Estimated by a model fitted to DFT

[estimated HSE06] silicon, O at an interstitial site and one Fe atom in an interstitial position on neighbouring sites (remark: shallow levels aren't counted): thermodynamic +1/0 level above the valence band = 0.75 eV
[estimated HSE06] monoclinic HfO2 (P21/c), La_Hf-O_Hf complex (remark: shallow levels aren't counted): position of the 0/-1 level above the VBM = 1.57 eV
[surrogate HSE06] w-AlN, Fe on Al's site next to P on N's site (remark: shallow levels aren't counted): ε(+3/+2) above the valence band maximum = 0.32 eV
[ML-predicted HSE06] bixbyite In2O3 (Ia-3), Na_In-N_i pair (remark: shallow levels aren't counted): ε(+2/+1) − E_V = 0.18 eV
[ML-predicted HSE06] monoclinic ZrO2, Ca_Zr-In_Zr complex (remark: shallow levels aren't counted): 0/-1 level relative to the VBM = 0.84 eV
[ML-estimated HSE06] corundum (Al2O3), Ca at a site normally held by Al as a nearest neighbour of the O_i defect (remark: shallow levels aren't counted): position of the -1/-3 level above the VBM = 4.65 eV
[ML-HSE06] zircon, ZrSiO4, Hf on Si's site next to Re on Si's site (remark: shallow levels aren't counted): 0/-1 level relative to the VBM = 5.33 eV
[estimated HSE06] hafnon, HfSiO4, Al on Hf's site next to O on Si's site (remark: shallow levels aren't counted): E(-3/-4) − E_VBM = 6.06 eV
[surrogate HSE06] β-Ga2O3, complex of tellurium substituting for oxygen and titanium at a gallium site (remark: shallow levels aren't counted): transition level for +5/+3 relative to the VBM = 0.68 eV
[surrogate HSE06] bixbyite Sc2O3, complex of a single B atom replacing Sc and a single N atom replacing O at nearest-neighbour separation (remark: shallow levels aren't counted): transition level above valence band (-1/-3) = 5.55 eV
[ML-predicted HSE06] HfZrO4 (Pc), Al on Zr's site next to Hf on Zr's site, an ordered alloy (remark: shallow levels aren't counted): (-1/-2) level measured from the valence band maximum = 5.46 eV
[surrogate HSE06] C (Fd-3m), complex of S replacing a C atom and interstitial Mn (remark: shallow levels aren't counted): transition level above valence band (+2/+1) = 1.48 eV